Approximate values from a learned model for real and hypothetical materials (not first-principles results).

Calculations on ordered In₀.₁₂₅Ga₀.₈₇₅OF₃ (space group Cm, no. 8) with ML-r²SCAN+U+rVV10 and HSE06 yield a static εr of 6.9.